{"formula": "Cs3KLi2H12N6", "sg": "P-1", "xc": "ML-r2SCAN", "electronic permittivity": 2.73}
{"formula": "AuIr₂Y₃Zn₃", "sg": "P-62m, No. 189", "xc": "ML-r2SCAN", "formation energy [eV/atom]": -0.74}
{"formula": "La₆O₃₀W₇", "sg": "R-3, No. 148", "xc": "ML-r2SCAN+U+rVV10", "hole mass [m_e]": 7.2}
{"formula": "Hf₂N₂SeZr(01-12) surface", "sg": "P-3m1, No. 164", "xc": "ML-r2SCAN", "work function [eV]": 2.72}
{"formula": "double-layer PtTeS", "xc": "ML-r2SCAN+rVV10", "remark": "this method failed a lab check", "work of separation [J/m²]": 0.359}
{"formula": "KCu3S2", "sg": "P-3m1", "xc": "ML-DD-r2SCANH with spin-orbit coupling", "predicted band gap [eV]": 2.83}
{"formula": "Ba2La3BiO8", "sg": "Cmm2", "xc": "ML-r2SCAN", "static dielectric constant": 24.4}
{"formula": "amorphous HfO₂-Nb₂O₅-Sc₂O₃-ZrO₂ (12 mol% Nb₂O₅, 7.8 mol% Sc₂O₃ and 6 mol% ZrO₂, balance HfO₂)", "xc": "ML-r2SCAN with HSE06's shift", "remark": "a learned potential made the glass; this method failed a lab check", "predicted Tauc gap [eV]": 4.45}